We used a machine-learned model to estimate what the named method would give for every value below; these are not calculations or measurements. Some random noise has been added.

The short answer is that the estimated HSE06 hybrid DFT E_b (energy cost of separating the pair) for neutral pair from neutral constituents for Br on As's site next to Ru on Al's site in B3 AlAs is 0.4 eV.
The incremental binding energy (separate cluster and interstitial minus the combined complex, all neutral) for the complex formed when an extra gold atom between lattice sites joins the vacancy-dopant cluster InV in Si-I, according to estimated HSE06 hybrid DFT, is 4.6 eV.
At the estimated HSE06 hybrid DFT level, the pairing energy (neutral defects, positive means attraction) for Ga on In's site next to interstitial Ru in zinc-blende InP (F-43m) is about 0.28 eV.
The estimated r2SCAN+rVV10 data give the relaxed work of separation (impurity left on the energetically preferred surface) for C40-type VSi2 (0001) covered first with zirconium at an areal density of 13.2 nm^-2 and then with Au (111) (remark: this method has passed no lab check, and failed one on pairs that react) as 3.62 J m-2.
With the estimated r2SCAN+rVV10 functional, the interfacial work of separation for Al (111) on Ti-terminated aluminium diboride-type TiB2 (0001) with 1.4e15 sulfur atoms per square centimetre between them (remark: this method has passed no lab check, and failed one on pairs that react) works out to 2.2 J m-2.
At the estimated r2SCAN meta-GGA level, the interface segregation energy (lowest-energy interface site minus semiconductor bulk site) for a substitutional beryllium atom at the buried interface of Ni2Si-covered SiGe (110) (remark: an idealized interface) is -1.3 eV.
For the binding energy of the added interstitial for the titanium interstitial bound to a dopant-vacancy complex of composition ZnV in diamond-cubic Ge (Fd-3m) (remark: all defects neutral), the estimated HSE06 hybrid DFT value is about 2.7 eV.
The estimated r2SCAN+rVV10 functional places the relaxed film-substrate work of separation for the Ba (110)/Co2Si-type Ni2Si (100) boundary decorated with nitrogen at 4.8 atoms per nm² (remark: this method has passed no lab check, and failed one on pairs that react) at 1.32 J m-2.
Method: estimated r2SCAN meta-GGA; property: solute segregation energy (energy with the dopant at its preferred interface site less that with it in the semiconductor); structure: substitutional antimony on the Si site at the Si (001) face beneath a layer of amorphous SnO2 (remark: an idealized interface; a learned potential made the glass); value: about -0.7 eV.
Going by estimated HSE06 hybrid DFT, the association energy (positive = bound) for neutral pair from neutral constituents for a pair made of Si-site Pd and Si-site Ti in β-Si3N4 should be 1.1 eV.
The table lists the estimated r2SCAN meta-GGA dopant segregation energy (best interface site relative to the semiconductor interior, negative if the interface is preferred) for the amorphous Al0.9Mg0.1O1.45/SiGe (001) heterointerface hosting arsenic on a host lattice site (remark: an idealized interface; a learned potential made the glass) as about -0.9 eV.
For a dopant-vacancy complex of composition SbV in diamond-cubic germanium (Fd-3m) after capturing interstitial nickel, the interstitial trapping energy (energy before capture minus energy after, neutral charge states throughout) at the estimated HSE06 hybrid DFT level of theory is about 3.22 eV.
For a layer of TiAl (101) on a substrate of rock salt-type CaO (001) with fluorine at 1/3 monolayer coverage sandwiched between them (remark: this method failed a lab check: a work of adhesion's change between two substrates), the impurity-modified work of separation at the estimated r2SCAN+rVV10 level of theory is 0.9 J m-2.
Estimated interstitial trapping energy (energy before capture minus energy after, neutral charge states throughout) for a single tantalum interstitial trapped by a complex of one vacancy and three Te on adjoining lattice sites in diamond cubic Si (Fd-3m) (estimated HSE06 hybrid DFT): 1.4 eV.
The value we adopt for the estimated r2SCAN meta-GGA dopant segregation energy of the YGa (relaxed from COD 2310244)/Si (111) interface with selenium occupying one Si site (remark: an idealized interface) is about -4.2 eV.
As for one manganese atom in an interstitial position at the interface that Si (001) forms with V2H (remark: an idealized interface), the solute segregation energy (energy with the dopant at its preferred interface site less that with it in the semiconductor) with estimated r2SCAN meta-GGA comes out at -3.4 eV.
